| Formula | Theory | Specific interface energy γi [J m⁻²] |
|---|---|---|
| Zr2Pd on GaSb(110) | ML-r²SCAN | -0.04 |
| Mo3S4/Ga2AsSb (110) | ML-r²SCAN | 0.51 |